Approximate values from a learned model for possibly hypothetical materials (not calculations).

ordered MgSe0.75S0.25 in Pmn2_1 by ML-r2SCAN+rVV10 → phonon free energy Fph(50 K) 37.6 meV atom⁻¹
Y2V2Ca in I4/mmm by ML-r²SCAN → phonon free energy Fph(50 K) 25.1 meV atom⁻¹
Hg3Cd2Li2Sb7P in I4_122 by ML-r2SCAN+rVV10 → phonon free energy Fph(50 K) 20.4 meV atom⁻¹
Sm2BaS4 in Pnma by ML-r²SCAN → phonon free energy Fph(50 K) 30.4 meV atom⁻¹
Sr4P2Se in Cmcm by ML-r²SCAN → phonon free energy Fph(50 K) 24.2 meV atom⁻¹
Si2Se3 in P-31m by ML-r2SCAN+rVV10 → phonon free energy Fph(50 K) 38.7 meV atom⁻¹
Mg2SiO4 in Cmc21 by ML-r²SCAN → phonon free energy Fph(50 K) 85.4 meV atom⁻¹
InLu7P8O32 in I4_1/amd by ML-r²SCAN → phonon free energy Fph(50 K) 88.4 meV atom⁻¹
RbNbS2 in P-6m2 by ML-r²SCAN → phonon free energy Fph(50 K) 40.3 meV atom⁻¹
PtNi3 in I4/mmm by ML-r²SCAN → phonon free energy Fph(50 K) 32.4 meV atom⁻¹
BiNi3S6 in R-3 by ML-r²SCAN → phonon free energy Fph(50 K) 40.3 meV atom⁻¹
CdZnSrF6 in P-31c by ML-r2SCAN+U → phonon free energy Fph(50 K) 40.8 meV atom⁻¹